{"formula": "YIr6In4", "sg": "Pnna", "xc": "ML-r2SCAN meta-GGA", "estimated band-gap energy [eV]": 0.00}
{"formula": "orthorhombic Y3Ir2Ge6", "sg": "No. 71", "case": "neutral Y vacancy, Y-rich", "xc": "ML-r2SCAN meta-GGA", "formation energy [eV]": 3.91}
{"formula": "ruthenium (0001)/indium monoselenide monolayer contact", "xc": "ML-r2SCAN+rVV10 with HSE06 band edges", "remark": "this method failed a lab check", "electron injection barrier [eV]": 0.46}
{"formula": "Zn4HgSe2S3", "sg": "P3m1", "xc": "ML-r2SCAN and HSE06", "electronic part of the relative permittivity (εel)": 6.06}
{"formula": "triclinic NaHg2O2", "sg": "No. 2", "xc": "ML-r2SCAN meta-GGA", "shear modulus [GPa]": 14.3}
{"formula": "Ti2AlN on gallium nitride (0001)", "xc": "ML-r2SCAN meta-GGA", "specific interface energy γi [J/m²]": -2.02}
{"formula": "Zr2B", "sg": "I4/m", "xc": "ML-r2SCAN meta-GGA", "B0 [GPa]": 126}
{"formula": "orthorhombic barium silicide", "sg": "No. 62", "case": "at 300 K", "xc": "ML-r2SCAN meta-GGA", "lattice thermal conductivity κl in the absence of isotopic disorder [W m⁻¹ K⁻¹]": 1.45}